{"compound": "tetragonal Rb2KZrOF5", "space_group": "I4mm", "method": "ML-DFT (r2SCAN)", "ab-plane hole mass [m_e]": 7.8}